# A fitted model's guesses for known or invented materials (not calculations)

formula, symmetry, case, theory, remark, result
a-La27.3Al14O52.3N6.5, -, -, ML-r2SCAN+rVV10, a learned potential made the glass, density 5.5 g/cm³
tetragonal Sr8AgBi5, "I-4, tetragonal", -, ML-r2SCAN and r2SCAN+rVV10, -, static permittivity 20
monoclinic CsCaAsSe2S2, "P2_1/m, monoclinic", temperature: 300, ML-r2SCAN+rVV10, -, mean lattice thermal conductivity with one isotope of each element at 300 K by the Boltzmann equation in r2SCAN 0.6 W/(m K)
film of orthorhombic NiGe(011) on trigonal BaMg2Sb2(0001), -, -, ML-r2SCAN+rVV10 with HSE06 band edges, this method failed a lab check, electron barrier 0.5 eV
monoclinic arsenic(II) sulfide, "P2_1/c, monoclinic", interstitial P, "an ML model of the study of a defect (r2SCAN+rVV10, against HSE06's band edges)", further charges may be stable, "defect's formation energy in mid-gap, under the growth that favours it 2.0 eV"
cubic CdS(110) with a cubic PbTe(110) overlayer, -, -, ML-r2SCAN+rVV10 with HSE06 band edges, -, valence offset (film less substrate) 1.3 eV
amorphous Hf85Lu15 oxide, -, -, ML-DFT-r2SCAN, a learned potential made the glass, static dielectric constant 18
"amorphous indium-selenium-sulfur (10 at.% In, 23 at.% Se and 67 at.% S)", -, -, ML-r2SCAN+rVV10, a learned potential made the glass, density 3.1 g/cm³
1L-arsenene contacted by Zn(0001), -, -, ML-r2SCAN+rVV10, -, unrelaxed work of separation 0.5 J/m²
amorphous SiO2/HfO2 with an oxide layer of 75% Ti and 25% V, -, -, ML-DFT-r2SCAN, a learned potential made the glass; this method failed a lab check; the HfO2 is largely crystalline, threshold shift -0.17 V
ScB2/GaAs(110) metal-semiconductor junction, -, -, ML-DFT-r2SCAN, -, interface energy 1.0 J/m²
rhombohedral Ta4Nb3VSi16, "R3m, rhombohedral", -, ML-DFT-r2SCAN, -, energy of formation -0.4 eV per atom
NiAl(110) on Ta2O5(111) (B-type pentoxide structure), -, -, ML-r2SCAN+rVV10, this method failed a lab check, work of separation 0.9 J/m²
tetragonal LaSc4Ru3In, "P4/nmm, tetragonal", (001) face, ML-DFT-PBEsol, -, work function 2.7 eV
trigonal CsZnLaF6, "P3, trigonal", -, ML-PBE0, -, static permittivity 12
monoclinic CsMnNi2O8, "C2, monoclinic", -, ML-r2SCAN+U, -, mean electron mass 7 electron masses
Cd0.75Mg0.25S/Al0.375Ga0.625As0.5625Sb0.4375 heterojunction on InP(001), -, -, ML-HSE06 with spin–orbit coupling, this method failed a lab check, hole barrier from the first layer into the second -1.8 eV
orthorhombic NaLiYb2F8, "Cmcm, orthorhombic", -, ML-r2SCAN and HSE06, -, static permittivity 9
monoclinic CuAl(001)/tetragonal Cu2ZnGeSe4(001) junction, -, -, ML-r2SCAN+rVV10, this method failed a lab check, work of separation 1.4 J/m²
hexagonal zirconium, "P6_3/mmc, hexagonal", isolated Pt solute atom, ML-DFT-r2SCAN, -, heat of solution from its element -1.3 eV
Zr3As3Te, I-43m, (100) surface, ML-RPBE, -, adsorption energy of CO by RPBE -0.6 eV
FeCo6Ga3, R3m, -, ML-DFT-r2SCAN, without LO-TO splitting, top optical phonon 287 cm⁻¹
tetragonal barium zinc fluoride, "I4_1/a, tetragonal", -, ML-GW (G₀W₀@r2SCAN), -, predicted band gap 9.8 eV
FeS, Fm-3m, "S migration by the vacancy mechanism, charge: -2, path: the easiest", ML-HSE06 on a learned potential's paths, -, migration barrier 1.5 eV
La0.5Bi0.5ScO3/PbSnO3 heterojunction on KNbO3(001), -, -, an ML model of a dielectric-dependent hybrid with spin–orbit coupling, this method failed a lab check, electron barrier from the first layer into the second -1.0 eV
KIO2F2, Pca21, (110) surface, ML-DFT-r2SCAN, -, surface energy 0.2 J/m²
tetragonal SrYZn2, "P4/mmm, tetragonal", (001) face, an ML model of the study of adsorption in HSE06 (starting from r2SCAN+rVV10's structures), -, adsorption energy of CO by HSE06 -1.5 eV
V4CrFe, P4/mmm, -, ML-DFT-r2SCAN, -, plasma frequency 4.8 eV
YPt6Cu, P4/mmm, -, ML-DFT-r2SCAN, -, energy of formation -0.6 eV per atom
monoclinic ZrCo3Ru6W7, "P2/m, monoclinic", (100) face, ML-r2SCAN+rVV10, -, surface energy 3.0 J/m²
film of Al(111) on MoB2(10−14) (rhombohedral MoB2 structure), -, -, ML-r2SCAN+rVV10, this method failed a lab check, work of separation 2.8 J/m²
triclinic CsSr2PbI9Br, "P1, triclinic", -, ML-DFT-HSE06, -, predicted band gap 0.7 eV